Machine-learning estimates for materials that may not exist

Formula & Space group & Theory & Drude plasma energy ħΩ_p [eV] \\
\hline
Zr2TiCo2Si4Ir2 & No. 71 & ML-DFT (r2SCAN) & 2.49 \\
CaAg2Sn3Se6 & No. 12 & ML-r2SCAN+rVV10 & 2.39 \\
Y5CuSe4 & No. 12 & ML-DFT (r2SCAN) & 2.42 \\
Co2Nb4S13 & No. 12 & ML-r2SCAN+rVV10 & 1.14 \\
Ti2PtAgAl2 & No. 187 & ML-DFT (r2SCAN) & 3.46 \\
Zn7GaAl4 & No. 164 & ML-DFT (r2SCAN) & 9.51 \\
Y2VN3 & No. 65 & ML-DFT (r2SCAN) & 1.99 \\
Y6Bi2SbSe3 & C2/m & ML-r2SCAN+rVV10 & 3.60 \\